To the reader: each result here is what a machine-learned model estimates the named functional would give, not a calculation or measurement. Some random noise has been added.

As for a layer of Co (0001) on a substrate of La2SiO5 (100) with a sheet density of 8.6e14 H atoms per cm² sandwiched between them (remark: not checked against measurements), the impurity-modified work of separation with ML-r2SCAN meta-GGA comes out at about 0.4 J m⁻².
[ML-r2SCAN meta-GGA] The relaxed work of separation for the Pd (111)/Zr-terminated ZrB2 (0001) interface with 6.6e14 H atoms per square centimetre (remark: not checked against measurements) is about 3.32 J m⁻².
The predicted separation energy per unit area (after relaxation, impurity kept on the side that minimizes the energy) for Ta (110) in contact with tetragonal zirconia-structured HfO2 (101) across an interface containing an amount of O equivalent to 0.56 ML (remark: this method failed a lab check: a work of adhesion's change between two substrates), using ML-r²SCAN+rVV10, is 1.98 J m⁻².
Question: For a film of Al (001) on Ti-terminated TiB2 (0001) with H at 9.5 atoms per nm² at the interface (remark: not checked against measurements), what is the work of separation (relaxed, with the impurity staying on whichever surface gives the lower energy) in ML-r2SCAN meta-GGA? Answer: 1.8 J m⁻².
The ML-r2SCAN meta-GGA number for the film-substrate work of separation (including relaxation, with the impurity remaining on the surface where it is more stable) of the TiAl (101)-on-baddeleyite-structured HfO2 (111) interface carrying a sheet density of 7.2e14 H atoms per cm² (remark: not checked against measurements) is 0.8 J m⁻².
[ML-r2SCAN meta-GGA] The relaxed work of adhesion for an overlayer of In (101) on Sr-terminated SrVO3 (001) with Ti at a coverage of 0.25 ML at the buried interface (remark: not checked against measurements) is about 1.0 J m⁻².
The ML-r²SCAN+rVV10 prediction for the relaxed separation work (lower of the values for leaving the impurity on the film or on the substrate) of a film of Cr (110) on N-terminated Ti3AlN (001) with Cl at a dose of 3.0e14 cm^-2 at the interface (remark: this method has passed no lab check, and failed one on pairs that react) is 1.8 J m⁻².
The work of adhesion (energy per area to part the interface into relaxed surfaces, leaving the impurity where the energy is lower) obtained with ML-r²SCAN+rVV10 for RuAl (110) deposited over a sheet density of 4.2e14 H atoms per cm² on YB2 (10-11) (remark: this method has passed no lab check, and failed one on pairs that react) is 2.9 J m⁻².
ML-r2SCAN meta-GGA predicts the impurity-modified work of separation for the Os (0001)/ε-TaN-structured TaN (10-11) junction incorporating 5.4 atoms/nm² of B (remark: not checked against measurements) to be 3.0 J m⁻².
Note that the ML-r²SCAN+rVV10 relaxed work of separation (cost per unit area of detaching the film, with the impurity on the more favourable face) for TaN-terminated Ta2N (-12-11) covered first with C impurities at 1.2e15 cm⁻² and then with Cu (001) (remark: this method has passed no lab check, and failed one on pairs that react) is 2.2 J m⁻².
When the Ru (0001)/Y2SiO5 (-111) interface with 2.6 Mn atoms per square nanometre (remark: not checked against measurements) is treated with ML-r2SCAN meta-GGA, the work of adhesion (energy per area to part the interface into relaxed surfaces, leaving the impurity where the energy is lower) is 1.16 J m⁻².
For the W (110)/polar orthorhombic hafnia-structured HfO2 (110) boundary decorated with 1/2 ML of S (remark: this method failed a lab check: a work of adhesion's change between two substrates), ML-r²SCAN+rVV10 gives the work of adhesion (energy per area to part the interface into relaxed surfaces, leaving the impurity where the energy is lower) as 0.74 J m⁻².
Method: ML-r²SCAN+rVV10; property: relaxed adhesion energy (work per area to split the interface, minimized over which surface keeps the impurity); structure: Pd (001) in contact with Sr-terminated SrSnO3 (010) across an interface containing Mg at a coverage of 0.89 ML (remark: this method failed a lab check: a work of adhesion's change between two substrates); value: about 1.4 J m⁻².
ML-r2SCAN meta-GGA predicts the work of adhesion (energy per area to part the interface into relaxed surfaces, leaving the impurity where the energy is lower) for Co (0001) on Ta2O5 (100) with S impurities at 7.5e14 cm⁻² trapped beneath the film (remark: not checked against measurements) to be 0.2 J m⁻².
Estimated work of adhesion (energy per area to part the interface into relaxed surfaces, leaving the impurity where the energy is lower) for Ti (0001) on ScN (001) with C at 4.0 atoms per nm² where the two meet (remark: not checked against measurements) (ML-r2SCAN meta-GGA): about 3.04 J m⁻².
